Estimates, from a fitted model

Table. ML-estimated formation enthalpy [eV/atom].
Cs3Li20, 0.01
Co2Ga, -0.19
IOY, -3.02
HgGaCl4 (space group P21/c), -1.14
Ca11Sb10, -1.03
Sb2Sr, -0.70
niobium trihydride, -0.08
LuPd5, -0.51
Se4TiW, -0.84
NiC6, 0.28
LuNdO5Sn, -3.16
AuCsI4, -0.66
MnPt5Sn9Tb3, -0.75
CdHI, -0.29
O14P3SiYb3, -3.24
Fe2Ge3O2F8, -2.24